Task: estimate the ML-r2SCAN+rVV10 shifted to the HSE06 gap result for C8H5N5 (P-1, #2).
Answer: direct absorption edge (α = 10 μm⁻¹) 4.70 eV

Q: What does ML-r2SCAN shifted to the HSE06 gap give for Mg3Ge7Si4O22 (Amm2, #38)?
A: The direct absorption edge (α = 10 μm⁻¹) is 5.17 eV.

Q: What does ML-r2SCAN+rVV10 shifted to the HSE06 gap give for Rb11Ag4P5 (C2/m, #12)?
A: The direct absorption edge (α = 10 μm⁻¹) is 2.30 eV.

Q: What does ML-r2SCAN+rVV10 shifted to the HSE06 gap give for MnGe2Se4 (Pnma, #62)?
A: The direct absorption edge (α = 10 μm⁻¹) is 1.93 eV.

Task: estimate the ML-r2SCAN+rVV10 shifted to the HSE06 gap result for MgInF3 (P21, #4).
Answer: direct absorption edge (α = 10 μm⁻¹) 3.26 eV

Task: estimate the ML-r2SCAN shifted to the HSE06 gap result for C9H12O4 (P1, #1).
Answer: direct absorption edge (α = 10 μm⁻¹) 5.70 eV

Q: What does ML-r2SCAN+rVV10 shifted to the HSE06 gap give for SnIn2I8 (C2/m)?
A: The direct absorption edge (α = 10 μm⁻¹) is 3.02 eV.

Q: What does ML-r2SCAN shifted to the HSE06 gap give for K3CaZn2F9 (P-3m1, #164)?
A: The direct absorption edge (α = 10 μm⁻¹) is 8.93 eV.

Task: estimate the ML-r2SCAN+rVV10 shifted to the HSE06 gap result for C36H36Cl2O3Mg (C2, #5).
Answer: direct absorption edge (α = 10 μm⁻¹) 4.44 eV

Task: estimate the ML-r2SCAN shifted to the HSE06 gap result for RbGdGe4Pb12O22 (P-6, #174).
Answer: direct absorption edge (α = 10 μm⁻¹) 4.38 eV

Q: What does ML-r2SCAN+U shifted to the HSE06 gap give for Cr9Ge3Sb10C3O50 (P21/m, #11)?
A: The direct absorption edge (α = 10 μm⁻¹) is 3.34 eV.

Q: What does ML-r2SCAN+rVV10 shifted to the HSE06 gap give for C16H20N2O2 (P1, #1)?
A: The direct absorption edge (α = 10 μm⁻¹) is 4.61 eV.

Task: estimate the ML-r2SCAN+rVV10 shifted to the HSE06 gap result for ReSbO2F8 (P21/c, #14).
Answer: direct absorption edge (α = 10 μm⁻¹) 6.02 eV

Q: What does ML-r2SCAN+U shifted to the HSE06 gap give for LiZn2Ag3O8 (C2/m)?
A: The direct absorption edge (α = 10 μm⁻¹) is 2.25 eV.

Task: estimate the ML-r2SCAN+rVV10 shifted to the HSE06 gap result for C8H14CaO12 (P-1, #2).
Answer: direct absorption edge (α = 10 μm⁻¹) 4.97 eV

Q: What does ML-r2SCAN shifted to the HSE06 gap give for Ga2PTeF (I-4m2)?
A: The direct absorption edge (α = 10 μm⁻¹) is 3.04 eV.